Task: estimate the ML-r²SCAN+rVV10 with HSE06 band edges result for F at the S position (F_S) in strontium disulfide (space group Pa-3, #205) (at the chemical potential limit most favorable to the defect) (remark: further charges may be stable).
Answer: formation energy with the Fermi level at midgap 1.08 eV